None of the values below was calculated or measured; each is a machine-learned estimate of what the named method would yield. Some random noise has been added.

We consider a carbon–tellurium defect pair (C_i–Te_O) in cubic Y2O3 (Ia-3), for which the ML-estimated HSE06 hybrid DFT pair binding energy (neutral pair from neutral constituents, isolated defects minus complex) is 1.0 eV.
Next is one aluminum atom in an interstitial position in the interfacial region of a-Hf₀.₇Al₀.₃O₁.₅₉N₀.₁₈/SiGe(100) (remark: an idealized interface; a learned potential made the glass), where ML-estimated r2SCAN meta-GGA puts the segregation energy at -3.5 eV.
Within ML-estimated r2SCAN meta-GGA, the interface segregation energy for the Cu_i defect at the a-ErLaO₃/Si(100) interface (remark: an idealized interface; a learned potential made the glass) comes to about -0.8 eV.
Estimated impurity-modified work of separation for TiN(001) on MnP-type NiGe(210) with magnesium impurities at 1.2e15 cm⁻² trapped beneath the film (remark: this method has passed no lab check, and failed one on pairs that react) (ML-estimated r2SCAN+rVV10): 1.7 J/m^2.
Our ML-estimated HSE06 hybrid DFT estimate of the pairing energy for neutral defects (energy cost of separating the pair) for the complex formed by substitutional Fe on the Cu site and substitutional S on the O site (Fe_Cu–S_O) in cuprite copper(I) oxide is about 0.13 eV.
For the Sn_Si substitutional defect at the interface of PtGa₂ on SiGe(110) (remark: an idealized interface), we find the ML-estimated r2SCAN meta-GGA dopant segregation energy (positive if the dopant prefers the semiconductor interior to every interface site) to be -0.6 eV.
System: the interface between Re(0001) and rock salt-type MgO(110) containing sulfur at 4.6 atoms per nm² (remark: not checked against measurements); functional: ML-estimated r2SCAN meta-GGA; film-substrate work of separation (including relaxation, with the impurity remaining on the surface where it is more stable): 0.55 J/m^2.
Applied to the Ru(0001)/tugarinovite-type MoO₂(1̄01) stack with fluorine at a coverage of 2/3 ML between the layers (remark: not checked against measurements), ML-estimated r2SCAN meta-GGA gives the relaxed work of separation as 0.52 J/m^2.
The entry for a pair made of a Cr interstitial defect and Sr incorporated on the Ge sublattice (Cr_i–Sr_Ge) in zincblende Si0.5Ge0.5 (an ordered alloy) records the ML-estimated HSE06 hybrid DFT Eb (neutral defects, energy released on pairing) as 2.07 eV.
The ML-estimated HSE06 hybrid DFT number for the association energy (neutral defects, energy cost of separating the pair) of a Br dopant on an O site adjacent to Li in an interstitial position (Br_{O}–Li_{i}) in alpha-aluminum oxide (R-3c, #167) is -0.9 eV.
